Rough figures, taken from calculations and perturbed at random

Formula & Symmetry & Case & Functional & Migration energy for two-dimensional diffusion in the (0 0 1) plane [eV] \\
\hline
corundum alumina & R-3c & migration of the potassium interstitial, charge state +1 & approximate r2SCAN meta-GGA & 3.08 \\